{"formula": "LiYSe2", "sg": "R-3m", "xc": "ML-r2SCAN meta-GGA", "electron effective mass [m_e]": 0.47}
{"formula": "La6GaSb2", "sg": "P-62m", "xc": "ML-r2SCAN meta-GGA", "formation energy [eV/atom]": -0.87}